Estimated by a model fitted to DFT

surrogate HSE06 predicts that the Nᵢ-Naᵢ associate in alpha-Al₂O₃ (R3̄c) (remark: shallow levels aren't counted) has an E(+3/+2) - E_VBM of 1.06 eV.

ML-predicted HSE06 predicts that the Fe_Si-Siᵢ associate in alpha-quartz SiO₂ (P3₂21) (remark: shallow levels aren't counted) has an E(0/-1) - E_VBM of 5.68 eV.

ML-HSE06 gives the In_Hf-Mnᵢ associate in monoclinic HfO₂ (P2₁/c) (remark: shallow levels aren't counted) an E(+2/+1) - E_VBM of 2.24 eV.

ML-predicted HSE06 predicts that the Ga_O-Sn_In associate in bixbyite In₂O₃ (Ia3̄) (remark: shallow levels aren't counted) has an E(+6/+4) - E_VBM of 0.91 eV.

ML-HSE06 predicts that the Mg_Sn-Zn_Sn associate in romarchite (SnO) (remark: shallow levels aren't counted) has an E(-1/-2) - E_VBM of 0.46 eV.

ML-HSE06 predicts that the Al_Si-Li_C associate in 4H-SiC (remark: shallow levels aren't counted) has an E(-1/-2) - E_VBM of 2.01 eV.

surrogate HSE06 predicts that a complex of substitutional K on the Ti site and a Fe interstitial in rutile titanium(IV) oxide (P42/mnm) (remark: shallow levels aren't counted) has an E(0/-1) - E_VBM of 1.35 eV.

ML-estimated HSE06 predicts that the C_O-Ca_Hf associate in ordered Hf₀.₅Zr₀.₅O₂ (Pc) (chemically ordered alloy) (remark: shallow levels aren't counted) has an E(+2/0) - E_VBM of 3.25 eV.